# Estimates from a network trained on simulations for known or invented materials (not calculations)

Q: What does an ML model of a learned potential give for amorphous aluminum gallium oxynitride (Ga/(Al+Ga) = 0.35, N/(N+O) = 0.05)?
A: The dens. is 3.46 g/cm^3.